Compound; Space group; System; Functional; Remark; Result
TiB₂ (0001) (P6/mmm)/Bi₂Te₂S (0001) (R3̄m) interface; -; -; ML-r²SCAN+rVV10 with HSE06 band edges; this method failed a lab check; φ_Bn -0.7 eV
SrGeTeO6; P-6c2; neutral Ge vacancy, Ge-rich; ML-r²SCAN; -; defect formation enthalpy ΔH_f 10.7 eV
tetragonal ClZn₂Si₂(112) surface; I4/mmm, tetragonal; -; ML-r²SCAN; -; workfunction 4.6 eV
trigonal Cs₃Sb₂Br₉ (caesium antimony bromide); P3̄m1, trigonal; sulfur atom occupying a bromine lattice site; ML-HSE06; further charges may be stable; (+1/0) donor level above the valence band 0.3 eV
tetragonal AmOCl (americium(III) oxychloride); P4/nmm, tetragonal; -; ML-r²SCAN+U; -; formation energy from the elements -3.0 eV atom⁻¹
Ru with Fe in solid solution (600 K); -; -; ML-r²SCAN; -; GB segregation free energy -0.3 eV
monoclinic MoSnNi₃Br₃O₆; P2₁, monoclinic; -; ML-r²SCAN; -; static dielectric constant 11
tetragonal Ac₁₀N₉H; P4/m, tetragonal; -; ML-r²SCAN+rVV10; -; modulus of rigidity (G) 55 GPa
hexagonal C (carbon); P6₃/mmc, hexagonal; dilute chlorine substitutional; ML-r²SCAN+rVV10; -; dissolution energy from the elemental solute 5.2 eV
KReO4; P213; -; ML-PBE0; -; formation energy from the elements -1.9 eV atom⁻¹
monoclinic Mo₂DyCsO₈; P2/c, monoclinic; -; ML-HSE06; 4f levels left out; estimated band gap E_g 4.9 eV
orthorhombic RhPtNaO₄; Pnma, orthorhombic; -; ML-r²SCAN; -; static dielectric constant 11
amorphous Ta78Zr22 oxide; -; -; ML-r²SCAN+rVV10; a learned potential made the glass; Young's modulus of elasticity 99 GPa
β-Al₀.₅Ga₁.₅O₃/β-Al₁.₂₅In₀.₅Ga₀.₂₅O₃, strained to β-Al₁.₅In₀.₅O₃ (010); -; -; an ML model of a dielectric-dependent hybrid + spin-orbit coupling; this method failed a lab check; valence band offset ΔE_v (positive if lower in β-Al₁.₂₅In₀.₅Ga₀.₂₅O₃) 0.2 eV
Y2MgTiN; P4/mmm; -; ML-r²SCAN, quasi-harmonic to first order; -; α_V/3 at 300 K (r2SCAN) 9 10⁻⁶/K
Pm30CdN30S; R-3; -; ML-HSE06; -; optical permittivity ε_opt 9
tetragonal Cs₂MnP₂PdS₈; I4/mmm, tetragonal; nitrogen atom occupying a sulfur lattice site; ML-HSE06; further charges may be stable; acceptor ionization energy (0/-1) 1.1 eV
cubic Sc₃MgN₄; Pm3̄m, cubic; -; ML-r²SCAN; -; estimated band gap E_g 0.0 eV
orthorhombic SmAlO₃ (samarium monoaluminate); Pnma, orthorhombic; (100) surface plane; ML-r²SCAN; -; γ_surf 1.7 J/m2
tetragonal Ca₁₁SrTe₄O₂₄; I4₁/a, tetragonal; temperature: 300; ML-r²SCAN+rVV10; -; mean κ_lat at 300 K with no phonon–isotope scattering (r2SCAN phonon BTE) 2.2 W/(m·K)
a-Hf₀.₇₆Al₀.₂₄OxNy (N/(N+O) = 0.38); -; -; ML-r²SCAN+rVV10; a learned potential made the glass; density (d) 8.7 g/cm³
CuPd(110) on Ta3N5(011) (pseudobrookite structure); -; -; ML-r²SCAN+rVV10; this method failed a lab check; work of separation (WoS) 1.7 J/m2
Al₀.₈₇₅Ga₀.₁₂₅As₀.₃₁₂₅P₀.₆₈₇₅/Al₀.₇₅Ga₀.₂₅P, strained to Hg₀.₁₂₅Mg₀.₈₇₅S (001); -; -; ML-HSE06 + spin-orbit coupling; this method failed a lab check; valence band offset ΔE_v (positive if lower in Al₀.₇₅Ga₀.₂₅P) 0.1 eV
tetragonal Ga₂ZnNb; P4/mmm, tetragonal; -; ML-r²SCAN+rVV10; -; modulus of rigidity (G) 62 GPa
orthorhombic VW₂Si₂; Immm, orthorhombic; -; ML-r²SCAN, quasi-harmonic to first order; -; α_V/3 at 300 K (r2SCAN) 6 10⁻⁶/K
monoclinic Tb₅Se₇(102̄) surface; C2/m, monoclinic; -; ML-r²SCAN; -; workfunction 3.8 eV
a-Ge₉S₂₄Sb₁₂Se₅₅; -; -; ML-r²SCAN+D3; a learned potential made the glass; ΔE_form -0.1 eV atom⁻¹
PtSiB; C2/m; -; ML-r²SCAN; -; B_0 186 GPa
tetragonal Cr₂MnTi₂Tm₃; P4/mmm, tetragonal; -; ML-r²SCAN; -; plasma frequency 2.7 eV
triclinic C₂₂H₁₃BrO₂; P1̄, triclinic; -; ML-r²SCAN+rVV10; -; formation energy from the elements 0.0 eV atom⁻¹
monoclinic InHgPd; C2/m, monoclinic; -; ML-PBEsol; -; modulus of rigidity (G) 24 GPa
CaFe6Ga6; Immm; (112) surface; ML-RPBE; -; RPBE-calculated hydrogen adsorption energy ΔE_H* -0.6 eV